# Surrogate-model predictions for real and hypothetical materials

We ran ML-r²SCAN on LiTlPaS3 in Cmcm (remark: without LO-TO splitting) and found that its highest Γ-point phonon frequency is 383 cm^-1.

We ran ML-r²SCAN on amorphous Fe–Ni–B alloy (70 at.% Fe, 11 at.% Ni and 19 at.% B) (remark: a learned potential made the glass; the modulus is about 15% above a fully relaxed glass's) and found that its modulus of elasticity is 168 GPa.

When 1L-SnS2 supported on Re(10-10) is calculated with ML-r²SCAN+rVV10, the unrelaxed interfacial cleavage energy is 7.59 J m-2.

We ran ML-r²SCAN+rVV10 on 1L-MoSi2N4 supported on Pt(110) and found that its unrelaxed interfacial cleavage energy is 0.72 J m-2.

When a (001) slab of K6Hf12N17 in P2/m is calculated with an ML model of the study of adsorption in HSE06 (starting from r²SCAN's structures), the HSE06-calculated sulfur adsorption energy ΔE_S is -1.33 eV.

We ran ML-r²SCAN on a dilute Mn solute in Rh in Fm-3m and found that its solution enthalpy referenced to the pure solute element is -0.84 eV.

We ran ML-r²SCAN on a Mo3Nb gate on a-Al2O3 (remark: a learned potential made the glass; this method failed a lab check) and found that its eWF is 3.95 eV.

We ran an ML model of the study of a defect (r²SCAN, against HSE06's band edges, with one trapped carrier's self-interaction removed) on the sodium interstitial in ZrF4 in P2_1/c (remark: further charges may be stable) and found that its defect formation energy (DFE) with E_F at the center of the band gap, under defect-favoring growth conditions is -2.12 eV.